A fitted model's guesses for real and hypothetical materials:

When Cd2HgSe2S (space group Pmna, no. 53) is calculated with ML-r2SCAN and r2SCAN+rVV10, the static k value is 12.5.

When NiSn3O8 (space group P-6, no. 174) is calculated with ML-r2SCAN+U and HSE06, the static k value is 12.9.

We ran ML-r2SCAN and r2SCAN+rVV10 on Fe2TiO5 (space group Cc) and found that its static k value is 30.5.

We ran ML-r2SCAN on Nb2P4O15 (space group P21, no. 4) and found that its static k value is 8.1.

We ran ML-r2SCAN on RaPdTeO6 (space group P312, no. 149) and found that its static k value is 10.1.

When AgSc5S8 (space group P-42m) is calculated with ML-r2SCAN and r2SCAN+rVV10, the static k value is 16.8.

We ran ML-r2SCAN on BaSc2GeO6 (space group R3, no. 146) and found that its static k value is 19.1.

We ran ML-r2SCAN and HSE06 on Li4SnO4 (space group Cmcm) and found that its static k value is 7.6.

When Li2SiSnH8 (space group P21, no. 4) is calculated with ML-r2SCAN, the static k value is 9.9.

When ZnV2O2F8 (space group P-1, no. 2) is calculated with ML-r2SCAN and r2SCAN+rVV10, the static k value is 5.71.

When KH2AsO2 (space group C2/c, no. 15) is calculated with ML-r2SCAN, the static k value is 5.16.

We ran ML-r2SCAN+U, with HSE06's ε∞ on KBaLaCu2Mo4O16 (space group Pna21) and found that its static k value is 14.8.

When BaCaVBiO7 (space group P213, no. 198) is calculated with ML-r2SCAN, the static k value is 12.9.

We ran ML-r2SCAN and r2SCAN+rVV10 on CaCd7Te8 (space group F-43m) and found that its static k value is 9.7.

When C2H12F6N2O6P2Dy2 (space group P-1, no. 2) is calculated with ML-r2SCAN+rVV10 and HSE06, the static k value is 5.90.

When Bi2SeS2 (space group R3m) is calculated with ML-r2SCAN and r2SCAN+rVV10, the static k value is 56.1.

We ran ML-r2SCAN on Mg4ZnO5 (space group C2/c, no. 15) and found that its static k value is 11.9.

We ran ML-r2SCAN and r2SCAN+rVV10 on C9H15N5O3 (space group P-1, no. 2) and found that its static k value is 4.01.

We ran ML-r2SCAN on Ag8OF6 (space group R-3, no. 148) and found that its static k value is 12.4.

When LaMnN2 (space group Pmmn, no. 59) is calculated with ML-r2SCAN and PBEsol+U, the static k value is 41.8.

We ran ML-r2SCAN on BaSiP2 (space group I-42d, no. 122) and found that its static k value is 16.6.

When Ba4OsRuCl16 (space group C2/m, no. 12) is calculated with ML-r2SCAN and HSE06, the static k value is 7.8.

We ran ML-r2SCAN and r2SCAN+rVV10 on BaCaZnS3 (space group Cmcm, no. 63) and found that its static k value is 11.8.

When Zn28GeS29 (space group P31c, no. 159) is calculated with ML-r2SCAN, the static k value is 9.7.